formula & space group & method & bulk elastic modulus [GPa] \\
\hline
YMgCo & P-62m & ML-r²SCAN & 62 \\
Ta4LaSe & Pmma & ML-r²SCAN & 91 \\
CsYPbTeSe$_6$ & C2 & ML-r2SCAN+rVV10 & 22.8 \\
Ca$_4$Ce$_3$NpN$_8$ & R$\bar{3}$m & ML-r²SCAN & 126 \\
Na$_4$VCd$_2$SiSe$_8$ & C2 & ML-r²SCAN & 26.7 \\
Sr$_3$Mg$_7$Zn$_2$ & R$\bar{3}$m & ML-r²SCAN & 31.2 \\
Rb2Cd3SnAs4 & Cm & ML-r2SCAN+rVV10 & 35.2 \\
HfCr2In2Fe2 & P63/mmc & ML-r²SCAN & 98 \\
Zr$_4$NiZn & I422 & ML-r²SCAN & 113 \\
YTmSnO$_6$ & Cm & ML-r²SCAN & 158 \\
Ca$_2$OsH$_6$ & Fm$\bar{3}$m & ML-r²SCAN & 62 \\
SmBiBr & P4/nmm & ML-r2SCAN+rVV10 & 47.3 \\